Q: What does ML-r2SCAN give for rhombohedral Mg-Ir-Zn compound Mg4IrZn2 in R-3m?
A: The formation energy is -0.2 eV atom⁻¹.

Q: What does ML-r2SCAN+rVV10 give for trigonal potassium lanthanum tin telluride KLa3Sn2Te3 in P3?
A: The formation energy is -1.4 eV atom⁻¹.

Task: estimate the ML-r2SCAN+rVV10 result for tetragonal Na6La12Sn3AsPt2 in P4/mmm.
Answer: formation energy -0.6 eV atom⁻¹

Task: estimate the ML-r2SCAN result for ScFe4Ru5 in P4/mmm.
Answer: formation energy -0.1 eV atom⁻¹